These calculated values have been blurred a little, so none is exact

approximate HSE06 predicts that a vacancy on the aluminum sublattice (V_Al) in alpha-Al2O3 (remark: v_Al(+3) can rearrange into a lower defect; the host may rearrange around v_Al(+3); v_Al(+2) can rearrange into a lower defect; the host may rearrange around v_Al(+2); v_Al can rearrange into a lower defect) has a (3+/2+) triple donor level above the valence band of 0.41 eV.
approximate HSE06 gives the sulfur-phosphorus pair (S_C–P_C) in 4H-SiC (No. 186) a binding energy (neutral defects, positive means attraction) of -0.37 eV.
approximate HSE06 gives Mg on Hf's site next to Nb on Hf's site in monoclinic HfO2 (P21/c) a (2-/3-) triple acceptor level above the valence band of 5.06 eV.